Machine-learning estimates, not calculations

| compound | space group | case | functional | remark | result |
|---|---|---|---|---|---|
| bixbyite In2O3 | - | 1NN complex of a single Ca atom replacing In with a single In vacancy | ML-predicted HSE06 | shallow levels aren't counted | transition level below conduction band (+1/0) 1.62 eV |
| Al2O3 | C2/m | mobile interstitial Sb in charge state 0, θ-phase | surrogate HSE06 | - | migration enthalpy 0.25 eV |
| SiC | F-43m | +4 state of Mo on interstitial sites, 3C | ML-r2SCAN | - | migration energy 2.76 eV |
| TiO2 | - | As_int [-1], rutile | surrogate r2SCAN | - | migration energy 0.96 eV |
| hafnon, HfSiO4 | - | +6 state of Mo on interstitial sites | estimated r2SCAN | - | migration energy 1.39 eV |
| silicon | - | one O atom in an interstitial position next to an interstitial Cr atom | ML-HSE06 | - | binding energy for Cr_i(+1) + O_i(0) → Cr_i–O_i(+1) 0.53 eV |
| Hf0.5Zr0.5O2 in hafnia's polar orthorhombic form, with Hf and Zr in alternate (001) planes | - | Ti on Hf's site next to W on Hf's site | ML-HSE06 | - | binding energy of the +1 complex 0.16 eV |
| Si2N2O | Cmc21 | Si_O-V_O pair | ML-predicted HSE06 | - | energy lowering upon pairing, Si_O(-2) + v_O(0) → Si_O–v_O(-2) 0.85 eV |
| Y2O3 | Ia-3 | W on Y moving with a neighbouring V_Y carrying total charge 0, bixbyite | ML-predicted HSE06 | - | migration energy 3.35 eV |
| SiGe | F-43m | vanadium interstitial migration, ordered zinc-blende, neutral | ML-r²SCAN | - | migration barrier 1.44 eV |
| β-Ga2O3 | - | complex of Ti at a Ga site and an extra, interstitial H atom | ML-HSE06 | - | binding energy for Ti_Ga(0) + H_i(+1) → Ti_Ga–H_i(+1) 0.02 eV |
| InGaZnO4 | P2/m | Na_In-V_In complex, an ordered alloy | estimated HSE06 | shallow levels aren't counted | transition level above valence band (-1/-2) 1.43 eV |
| monoclinic HfO2 | - | first-neighbour pair formed by the W-on-Hf substitution and interstitial Be | surrogate HSE06 | shallow levels aren't counted | transition level for +4/+3 relative to the VBM 2.35 eV |
| rhombohedral LiTaO3 | - | interstitial Co atom in charge state +3 | ML-predicted HSE06 | - | kinetic barrier to long-range diffusion 2.26 eV |
| wurtzite GaN | - | one Ta atom in place of a host Ga atom adjacent to the Se_N substitutional defect | ML-HSE06 | - | binding energy (positive if they attract) (Fermi level at mid-gap) -1.15 eV |
| monoclinic ZrO2 | P21/c | oxygen interstitial beside rhenium in place of one zirconium atom | surrogate HSE06 | shallow levels aren't counted | energy of the -1/-2 transition above the valence band top 4.06 eV |
| 2H-WSe2 | P63/mmc | C on W's site next to interstitial O | ML-predicted HSE06 | shallow levels aren't counted | 0/-1 thermodynamic level (from VBM) 0.71 eV |
| zincite (ZnO) | - | Mg on Zn's site next to interstitial N | ML-estimated HSE06 | - | reaction energy gain for Mg_Zn(0) + N_i(+2) → Mg_Zn–N_i(+2) 0.15 eV |
| bulk 2H-MoS2 | - | In_Mo substitution next to a P_Mo substitution | ML-predicted HSE06 | shallow levels aren't counted | ε(-2/-3) above the valence band maximum 1.09 eV |
| bulk hexagonal BN | - | one Cu atom in place of a host B atom as a nearest neighbour of Zr at a site normally held by B | ML-predicted HSE06 | shallow levels aren't counted | location of ε(-1/-2) above the valence band edge 5.15 eV |
| zinc-blende ZnSe | - | nearest-neighbour configuration of a vacancy on the Se sublattice and Ga occupying one Zn site | ML-predicted HSE06 | shallow levels aren't counted | CBM-referenced depth of ε(+3/+1) 1.71 eV |
| alpha-quartz SiO2 | - | K interstitial beside a Ca_Si substitution | surrogate HSE06 | - | pair binding energy for a Fermi level at mid-gap 2.68 eV |
| β-Si3N4 | - | Li at an interstitial site adjacent to the Zr_Si substitutional defect | ML-predicted HSE06 | - | pair binding energy at total charge -1 1.81 eV |
| zinc-blende InP | F-43m | molybdenum on the indium site next to titanium at an indium site | ML-predicted HSE06 | - | binding energy evaluated at the valence band's top -0.78 eV |
| litharge-type SnO | - | K_Sn-Ti_Sn complex | estimated HSE06 | - | E_B (neutral) 0.17 eV |
| AlAs | - | Si_As with a neighbouring V_As with charge -1, zinc-blende | estimated HSE06 | - | kinetic barrier to long-range diffusion 2.58 eV |
| ZnS | F-43m | interstitial fluorine diffusion, zinc-blende, charge -1 | ML-estimated r2SCAN | - | hopping barrier for long-range diffusion 1.24 eV |
| sphalerite-type CdTe | - | F atom occupying a Te site next to substitutional Sc on the Cd sublattice | ML-HSE06 | - | binding energy (positive if they attract) (F_Te(+1) + Sc_Cd(+1) → F_Te–Sc_Cd(+2)) -0.05 eV |
| zinc-blende ZnTe | - | Hf(i) in the +4 charge state | ML-estimated HSE06 | - | energy barrier for diffusion (excluding formation) 1.64 eV |
| A-type La2O3 | - | complex of F on the O site and a C interstitial | ML-HSE06 | - | pair binding energy for a Fermi level at mid-gap -0.49 eV |
| zinc-blende GaSb | - | nearest-neighbor pair of interstitial Cu and F in place of one Sb atom | surrogate HSE06 | shallow levels aren't counted | thermodynamic charge transition level (+1/-1) from the valence band 0.37 eV |